ML-r2SCAN+rVV10 gives amorphous Si71Ge17Zr12 oxide (remark: a learned potential made the glass) a per-atom formation energy of -2.82 eV atom⁻¹.
ML-r2SCAN+rVV10 gives amorphous Ni90Ta10 oxide (remark: a learned potential made the glass) a per-atom formation energy of -1.70 eV atom⁻¹.
ML-r2SCAN meta-GGA predicts that amorphous Co55W32Zr13 (remark: a learned potential made the glass) has a per-atom formation energy of 0.18 eV atom⁻¹.
ML-r2SCAN+rVV10 gives amorphous La2O3-ZrO2 (molar ratio 56.2:43.8) (remark: a learned potential made the glass) a per-atom formation energy of -3.71 eV atom⁻¹.
ML-r2SCAN+rVV10 predicts that amorphous C49H51 at 2.296 g/cm³ (remark: a learned potential made the glass) has a per-atom formation energy of 0.18 eV atom⁻¹.
ML-r2SCAN+rVV10 gives amorphous Si0.45C0.37N0.02H0.16 (1.810 g/cc) (remark: a learned potential made the glass) a per-atom formation energy of 0.21 eV atom⁻¹.
ML-r2SCAN+rVV10 predicts that amorphous Ge12Si7Se81 (remark: a learned potential made the glass) has a per-atom formation energy of -0.12 eV atom⁻¹.
ML-r2SCAN+rVV10 predicts that amorphous Hf0.61Al0.26Si0.13O1.5N0.24 (remark: a learned potential made the glass) has a per-atom formation energy of -3.20 eV atom⁻¹.
ML-r2SCAN+rVV10 predicts that amorphous ZnO-SnO2-GeO2 (molar ratio 49:27:24) (remark: a learned potential made the glass) has a per-atom formation energy of -1.68 eV atom⁻¹.
ML-r2SCAN+rVV10 gives amorphous HfO2-TiO2 (43 mol% TiO2, balance HfO2) (remark: a learned potential made the glass) a per-atom formation energy of -3.55 eV atom⁻¹.
ML-r2SCAN+rVV10 predicts that amorphous Si0.89B0.11O1.78N0.11 (remark: a learned potential made the glass) has a per-atom formation energy of -2.79 eV atom⁻¹.
ML-r2SCAN+rVV10 gives amorphous Zr0.5Sc0.23Si0.23W0.04O1.15N0.52 (remark: a learned potential made the glass) a per-atom formation energy of -2.84 eV atom⁻¹.